Surrogate-model predictions for possibly hypothetical materials

ML-HSE06 on a learned potential's paths gives V_{Y} migration in YRhGeO5 (space group Pbam) (ion charge: 3, path: the easiest) an E_m of 2.85 eV.
ML-r²SCAN+rVV10 on a learned potential's paths predicts that S migration by the interstitial mechanism in AcYAsS (space group R3m) (path: the easiest) has an E_m of 1.23 eV.
ML-r²SCAN on a learned potential's paths predicts that interstitial Mo (Mo_{i}) diffusion in Cr3Ge14Mo3 (space group P4/mbm) (path: the easiest) has an E_m of 1.07 eV.
ML-r²SCAN on a learned potential's paths predicts that V_{Sb} migration in Li2PaSbW2O12 (space group P-1) (ion charge: 2, path: the easiest) has an E_m of 2.54 eV.
ML-HSE06 on a learned potential's paths predicts that V_{Ti} migration in MnTiGeO5 (space group P-1) (ion charge: 2, path: the easiest) has an E_m of 1.98 eV.
ML-r²SCAN+U on a learned potential's paths predicts that O migration by the vacancy mechanism in In2Sn3Pb2O9 (space group P-3) (path: the easiest) has an E_m of 0.76 eV.
ML-r²SCAN on a learned potential's paths predicts that V_{O} migration in CoNbO4 (space group P2/c) (ion charge: -2, path: the easiest) has an E_m of 1.28 eV.
ML-r²SCAN on a learned potential's paths predicts that Ra migration by the interstitial mechanism in RaIn4Se7 (space group Pmn21) (charge: 3, path: the easiest) has an E_m of 0.96 eV.
ML-r²SCAN on a learned potential's paths predicts that V_{C} migration in Ni4ZnC (space group Cmmm) (path: the easiest) has an E_m of 1.74 eV.
ML-r²SCAN on a learned potential's paths gives V_{Ta} migration in TaP5 (space group P2_1/m) (ion charge: 3, path: the easiest) an E_m of 2.89 eV.
ML-HSE06 on a learned potential's paths gives V_{Al} migration in ordered In0.875Al0.125As (space group P3_112) (ion charge: 3, path: the easiest) an E_m of 2.09 eV.
ML-HSE06 on a learned potential's paths predicts that V_{Zr} migration in Ni2ZrO4 (space group P4/mmm) (ion charge: 2, path: the easiest) has an E_m of 2.05 eV.
ML-r²SCAN on a learned potential's paths gives V_{K} migration in K7Nb8O24 (space group R3m) (path: the easiest) an E_m of 1.45 eV.
ML-r²SCAN on a learned potential's paths gives interstitial Rh (Rh_{i}) diffusion in Fe10Ge7Rh9 (space group Cmmm) (path: the easiest) an E_m of 0.66 eV.
ML-r²SCAN on a learned potential's paths gives interstitial Hf (Hf_{i}) diffusion in HfTi2N4 (space group P2/c) (ion charge: 3, path: the easiest) an E_m of 1.70 eV.
ML-r²SCAN on a learned potential's paths predicts that V_{N} migration in Ca4Ti2Ta3N9 (space group P-3m1) (path: the easiest) has an E_m of 2.78 eV.